Estimates, from a fitted model

Columns: ML-estimated elastic constant C12 [GPa]; ML-estimated Debye temperature [K]; ML-estimated incompressibility [GPa]; ML-estimated highest zone-centre phonon frequency [THz]
Er2Mn3Si3O12: 95 515 137 30.1
Mn0.85Co0.15: 73 435 113 9.16
Na0.9Li0.1: 6.4 168 7.3 6.37
Mo3Ge6.4Te0.6: 87 429 142 9.13
Ta0.93Zr0.07: 148 258 191 6.01
Pb3CoNb2O9: 84 327 115 23.8
LiCoS2: 45.8 387 66 12.7
Ti3Ge: 84 375 119 9.52
KCl0.27Br0.73: 6.6 182 16.2 4.34
GdMn0.9Fe0.1Al4Ge2: 54 395 89 11.6
La2Al (P63/mmc, no. 194): 31.3 196 43.0 6.15
F: 3.57 157 4.01 33.2
MgP2: 38.1 412 51 14.4
MoC: 225 756 351 17.7
Ag2Mo3Pd6: 145 320 191 7.17
CsRbCl2: 7.9 165 17.1 3.76